Estimated by a model fitted to DFT

We ran surrogate HSE06 on a Si–Sr defect pair (Si_O–Sr_Hf) in monoclinic HfO2 and found that its binding energy (positive if they attract) (Si_O(0) + Sr_Hf(-2) → Si_O–Sr_Hf(-2)) is 0.75 eV.
When a Na–vacancy defect pair (Na_Si–V_Hf) in zircon-type HfSiO4 is calculated with ML-predicted HSE06, the binding energy (positive if they attract) (Fermi level at the conduction band's bottom) is -2.14 eV.
We ran ML-HSE06 on a Be–C defect pair (Be_In–C_P) in ZB InP and found that its binding energy (positive if they attract) (Be_In(-1) + C_P(-1) + h⁺ → Be_In–C_P(-1)) is -0.35 eV.
When a C–Ca defect pair (C_N–Ca_B) in h-BN (space group P6_3/mmc) is calculated with ML-predicted HSE06, the binding energy (positive if they attract) (C_N(-1) + Ca_B(-1) → C_N–Ca_B(-2)) is -1.41 eV.